Output of a DFT surrogate for materials that may not exist (not first-principles results):

formula	space group	case	method	remark	result
ScPt$_{3}$(110)/CaSnF$_{6}$(01$\bar{1}$2) interface	-	-	ML-r2SCAN+rVV10 with HSE06 band edges	this method failed a lab check	Schottky barrier Φ$_{n}$ 1.10 eV
TlCu$_{2}$NbS$_{4}$	Ama2, #40	-	ML-r2SCAN and r2SCAN+rVV10	-	static relative permittivity 12.6
Ir$_{4}$Zn$_{3}$Al	Cmmm, #65	-	ML-r²SCAN	-	predicted energy band gap 0.00 eV
amorphous Sc46Sr36Si18 oxide	-	-	an ML model of a learned potential	-	ρ$_{mass}$ 3.85 g/cm^3
BaPd(010)/Na$_{2}$S$_{5}$(110) stack	-	-	ML-r2SCAN+rVV10	this method failed a lab check	work per unit area to separate the interface into two free surfaces 1.47 J/m2
VSi	Cmcm	(111) surface	ML-RPBE	-	RPBE ΔE$_{ads}$(*H) -0.10 eV
NbP(101)/tetragonal BaTiO$_{3}$(100) interface	-	-	ML-r2SCAN+rVV10 with HSE06 band edges	this method failed a lab check	Schottky barrier Φ$_{n}$ 0.21 eV
R-3m B13C2(01-12) on I-42d MgSiAs2(101)	-	-	ML-r2SCAN+rVV10 with HSE06 band edges	this method failed a lab check	Schottky barrier Φ$_{n}$ 1.04 eV